Estimates, from a fitted model

# ML-estimated longitudinal sound velocity [km s⁻¹]; ML-estimated atomic volume Ω [Å³/atom]
GaPt4 = 4.11, 14.81
CuNi1.7Mn0.3Se2 = 4.31, 16.14
Cu0.94Mg0.06 (Fm-3m, No. 225) = 4.79, 12.06
In0.08Ga0.92P = 6.0, 20.7
K2Mn9Zn6NiO26 = 6.7, 10.97
Ba0.92Sb10.39Ni4Sn1.61 = 4.20, 23.5
Ba0.92Ni4Sb10.63Sn1.37 = 4.21, 23.5
SrMg(SiO3)2 = 7.2, 11.64